Estimates, from a fitted model

Working with Tm2AmSb3? Remember its ML-estimated volume per atom is 29.2 Å³.